# Values estimated by a neural network for known or invented materials (not first-principles results)

Task: estimate the ML-DFT (r2SCAN) result for BaNiCuSi2 (I-4m2).
Answer: reflectance (λ = 550 nm) 40 %

Task: estimate the ML-r2SCAN+rVV10 result for K2Pt3O4 (Fmmm).
Answer: upper limit of the phonon spectrum 650 cm-1

Q: What does ML-DFT (r2SCAN) give for LaThSbO6 (P-1)?
A: The optical index n is 2.0.

Q: What does ML-DFT (r2SCAN) give for Ca4Ni2RuC5 (C2/m)?
A: The ε1 at 633 nm is 5.

Task: estimate the ML-r2SCAN+U result for KCu4MgNb3O13 (P21/m).
Answer: E(lowest non-FM order) − E(FM) -11 meV per magnetic atom

Q: What does ML-r2SCAN+SOC give for Rb2SrHg2S4 (C2/m)?
A: The spin splitting ΔEVB is 0.0 meV.

Task: estimate the ML-r2SCAN and r2SCAN+rVV10 result for Fr2Pd3Se4 (Fmmm).
Answer: electronic dipole polarizability 41 Å³ per formula unit

Task: estimate the ML-r2SCAN+rVV10 result for C18H16ZrN5O4 (P-1).
Answer: vibrational contribution to the free energy at 1000 K 41 meV/atom

Q: What does ML-DFT (r2SCAN) give for LaMgNiH6 (F-43m)?
A: The ε1 at 633 nm is 2.

Task: estimate the ML-DFT (r2SCAN) result for ordered YGa1.5Al2.5 (Ibam).
Answer: minimum plasma frequency 3.9 eV

Q: What does ML-DFT (r2SCAN) give for Sr2Pt3Ga5 (P-6m2)?
A: The interband ε2 at 5 eV is 5.9.

Q: What does ML-DFT (r2SCAN) give for ScTiRuCu (F-43m)?
A: The root mean square (RMS) electron velocity on the Fermi surface is 4.0 ×10⁵ m/s.

Task: estimate the ML-DFT (r2SCAN) result for Rh3Zn2Ge (P-3m1).
Answer: hyperbolic window width 0.00 eV

Task: estimate the ML-DFT (r2SCAN) result for VWNi2Pd2 (Pmm2).
Answer: reflectance (λ = 633 nm) 60 %

Task: estimate the ML-DFT (r2SCAN) result for Ca2Be3HgO6 (Pmn21).
Answer: reflectance in the transparent region below the gap 0.11

Q: What does ML-r2SCAN+U give for Y4Sc3NbO12 (P-1)?
A: The frequency of the highest longitudinal optical (LO) mode at the Γ point is 686 cm-1.

Task: estimate the ML-r2SCAN+U result for K2BiTa5O15 (P4/mbm).
Answer: predicted rate of change of the minimum vertical gap with the natural logarithm of volume -3.5 eV

Q: What does ML-r2SCAN+rVV10 give for ScAsO3 (P6322)?
A: The upper limit of the phonon spectrum is 817 cm-1.

Q: What does ML-r2SCAN+U give for Co2Ba2O5 (P-1) (absolute temperature 300 K)?
A: The median mean free path of heat-carrying phonons is 17 nm.

Q: What does ML-r2SCAN+rVV10 with HSE06 band edges give for a cubic YN(100)/tetragonal CuInSe2(110) heterostructure?
A: The conduction band lineup (film measured from the substrate) is 0.2 eV.

Task: estimate the ML-DFT (r2SCAN) result for Sc5Ru6Sb (Immm).
Answer: ε1 at 633 nm 7

Q: What does ML-DFT (r2SCAN) give for Ca2Zn3CuSi2Ir2 (I4mm)?
A: The elastic constant C13 is 86 GPa.

Q: What does ML-hybrid DFT (HSE06) give for Ta3SeCl7 (P3m1)?
A: The predicted smallest direct gap is 1.6 eV.

Task: estimate the ML-r2SCAN with HSE06 band edges result for F_S in SrCuScSe2S (Cmcm) (at the chemical potential limit most favorable to the defect) (remark: further charges may be stable).
Answer: charge-state 0 formation energy (EF at the VB maximum) 2.3 eV